Estimates for ideal, clean interfaces

| crystal | theory | remark | ideal work of separation (W_sep) [J m-2] |
|---|---|---|---|
| orthorhombic Sr2PdO3(001) with a cubic ZnSe(110) overlayer | ML-predicted r2SCAN+rVV10 | - | 0.53 |
| orthorhombic PbO(100) with a trigonal Co2AlSi2(01-11) overlayer | ML-predicted r2SCAN+rVV10 | this method failed a lab check: work of separation | 0.41 |
| cubic Ca(110) with a cubic Sc3InN(110) overlayer | ML-predicted r2SCAN+rVV10 | - | 1.38 |
| cubic PdAs2(111) with a hexagonal Re(0001) overlayer | ML-predicted r2SCAN+rVV10 | - | 3.36 |
| P42/nmc Nb4O5(101) on I4/m Nb4N5(100) | ML-predicted r2SCAN+rVV10 | - | 2.88 |
| triclinic Nb2Se9(010) with a cubic GeTe(100) overlayer | ML-predicted r2SCAN+rVV10 | - | 0.59 |
| tetragonal PbTiO3(100) with a cubic LiZn(111) overlayer | ML-predicted r2SCAN+rVV10 | this method failed a lab check: work of separation | 1.61 |
| tetragonal ZnF2(110) with a tetragonal InGaSb2(100) [zincblende (110)] overlayer | ML-predicted r2SCAN+rVV10 | - | 0.39 |
| P63/mmc RhTe(10-10) on Fm-3m PbS(110) | ML-predicted r2SCAN+rVV10 | this method failed a lab check: work of separation | 0.71 |
| cubic Pt(100) with a cubic TiC(100) overlayer | ML-predicted r2SCAN+rVV10 | - | 3.78 |
| orthorhombic TaB(010) with a cubic ThP(100) overlayer | ML-predicted r2SCAN+rVV10 | - | 2.98 |
| cubic ThGe(100) with a cubic LaMg(100) overlayer | ML-predicted r2SCAN+rVV10 | - | 1.75 |